Predictions of a model fitted to DFT for real and hypothetical materials:

[ML-HSE06] O₄PdSb (P2/c, #13), Sb on the Pd site (remark: further charges may be stable): transition level above valence band (0/-1) = 1.41 eV
[ML-HSE06] AlPaS₄ (aluminum protactinium sulfide) (P1̄, #2), Al on the S site (remark: further charges may be stable): transition level above valence band (0/-1) = 1.89 eV
[ML-HSE06] Li2O2 (C2/m), N on O's site (remark: further charges may be stable): transition level above valence band (0/-1) = 3.79 eV
[ML-r2SCAN+rVV10 with HSE06 band edges] AsSe₂ (C2, #5), Br-on-Se substitution (remark: further charges may be stable): transition level above valence band (0/-1) = 1.30 eV
[ML-DD-RSH-CAM] RaInSnH (radium indium tin hydride) (P3m1, #156), Fe-on-Ra substitution (remark: further charges may be stable): transition level above valence band (0/-1) = 0.64 eV
[ML-r2SCAN] Lu2O3 (Ia-3), O vacancy (remark: further charges may be stable): transition level above valence band (0/-1) = 5.36 eV
[ML-HSE06] AgInSe₂ (silver indium selenide) (I4̄2d, #122), Mg-on-In substitution (remark: further charges may be stable): transition level above valence band (0/-1) = 0.03 eV
[ML-HSE06] CaO₃Si (P1̄, #2), vacancy on the Si sublattice (remark: further charges may be stable): transition level above valence band (0/-1) = 2.44 eV
[ML-DD-RSH-CAM] PuZn₃As₃ (plutonium zinc arsenide) (R3̄, #148), O-on-As substitution (remark: further charges may be stable): transition level above valence band (0/-1) = 0.38 eV
[ML-HSE06] B₇Be₂N₇Te₂ (P3, #143), vacancy on the N sublattice (remark: further charges may be stable): transition level above valence band (0/-1) = 2.08 eV
[ML-r2SCAN+rVV10 with HSE06 band edges] AgCuSnTe₄Zn (I4̄, #82), F-on-Te substitution (remark: further charges may be stable): transition level above valence band (0/-1) = 0.18 eV
[ML-r2SCAN+rVV10 with HSE06 band edges] C14H10F2N2 (P21/c), interstitial F (remark: further charges may be stable): transition level above valence band (0/-1) = 2.24 eV
[ML-r2SCAN with HSE06 band edges] Y₂O₃ (yttrium oxide) (Ia3̄, #206), Sr-on-Y substitution (remark: further charges may be stable): transition level above valence band (0/-1) = 0.97 eV
[ML-r2SCAN+rVV10 with HSE06 band edges] SiO2 (Pnma), O on Si's site (remark: further charges may be stable): transition level above valence band (0/-1) = 3.41 eV
[ML-r2SCAN with HSE06 band edges] RbCu₂TaS₄ (rubidium copper tantalum sulfide) (Ama2, #40), vacancy on the Cu sublattice (remark: further charges may be stable): transition level above valence band (0/-1) = 0.41 eV
[ML-r2SCAN+rVV10 with HSE06 band edges] ClInS₄Sb₂ (C2/m, #12), Mg-on-In substitution (remark: further charges may be stable): transition level above valence band (0/-1) = 0.09 eV
[ML-r2SCAN with HSE06 band edges] AgCr₂GaS₄ (silver chromium gallium sulfide) (I4̄2m, #121), F-on-S substitution (remark: further charges may be stable): transition level above valence band (0/-1) = 1.25 eV
[ML-r2SCAN with HSE06 band edges] Ag₄GeO₄ (Cmcm, #63), Sr-on-Ag substitution (remark: further charges may be stable): transition level above valence band (0/-1) = 1.51 eV
[ML-r2SCAN with HSE06 band edges] K₄SnSe₈ (potassium tin selenide) (P2₁/c, #14), In-on-Sn substitution (remark: further charges may be stable): transition level above valence band (0/-1) = 0.78 eV
[ML-r2SCAN+rVV10 with HSE06 band edges] BaCo₂P₂ (barium cobalt phosphide) (P3₂21, #154), C-on-P substitution (remark: further charges may be stable): transition level above valence band (0/-1) = 0.20 eV
[ML-r2SCAN+rVV10 with HSE06 band edges] Ca₃ZnSe₄ (calcium zinc selenide) (P4̄3m, #215), Li-on-Ca substitution (remark: further charges may be stable): transition level above valence band (0/-1) = 0.99 eV
[ML-r2SCAN with HSE06 band edges] BeZnSe2 (I-4m2), Be vacancy (remark: further charges may be stable): transition level above valence band (0/-1) = 0.57 eV
[ML-r2SCAN+rVV10 with HSE06 band edges] InS (indium sulfide) (P6₃/mmc, #194), vacancy on the S sublattice (remark: further charges may be stable): transition level above valence band (0/-1) = 1.62 eV
[ML-r2SCAN with HSE06 band edges] ordered Sc₀.₁₂₅Al₀.₈₇₅N (Cm, #8), Al on the N site (remark: further charges may be stable): transition level above valence band (0/-1) = 4.11 eV